Estimates, from a fitted model

For each compound: ML-estimated formation enthalpy [eV/atom]; ML-estimated bulk modulus [gigapascals]; ML-estimated shear modulus [GPa]; ML-estimated melting temperature [K]
HfAl<sub>2.6</sub>Zn<sub>0.4</sub> is -0.42, 110, 78, 1700
Ta<sub>1.0272</sub>Nb<sub>0.0428</sub>S<sub>2</sub> is -1.19, 56, 34.4, 1700
Na<sub>2</sub>CrS<sub>4</sub> is -0.90, 21, 9.3, 790
Ba0.3Pb0.7O is -1.70, 31, 16.9, 1200
calcium metaplumbate (CaPbO<sub>3</sub>) is -1.99, 130, 58, 1700
CuGe2 is 0.02, 90, 39.4, 740
triclinic S<sub>17</sub>H<sub>16</sub>O<sub>4</sub> (P1, No. 1) is -0.28, 9, 5.0, 300
H<sub>2</sub>PbO<sub>2</sub> is -1.02, 21, 11.7, 690
OsSe<sub>3</sub> is -0.33, 60, 36.0, 1200
Cs<sub>2</sub>MgFeBr<sub>7</sub> is -1.56, 17, 8.0, 790
GaRh<sub>3</sub> is -0.36, 220, 78, 1600
monoclinic ZnTe<sub>2</sub>SO<sub>8</sub> (C2/m, No. 12) is -1.37, 44, 24.2, 930
ReLi<sub>4</sub>NO<sub>4</sub> is -1.81, 57, 37.6, 1200
NiO2 (Pa-3) is -0.77, 140, 86, 1300
cerium monocarbide (CeC) is -0.47, 90, 40.4, 2100
Ni<sub>5</sub>Al<sub>3</sub> is -0.54, 170, 75, 1600